Estimated by a model fitted to DFT

{"compound": "4H-SiC", "space_group": "P63mc", "system": "one F atom in place of a host C atom with one Cl atom in an interstitial position as its nearest neighbour", "method": "ML-HSE06", "reaction energy gain for F_C(+1) + Cl_i(+1) → F_C–Cl_i(+2) [eV]": 2.21}
{"compound": "monoclinic HfO2", "system": "substitutional La on the Hf site directly beside one Co atom in an interstitial position", "method": "estimated HSE06", "remark": "shallow levels aren't counted", "transition level above valence band (-1/-2) [eV]": 5.25}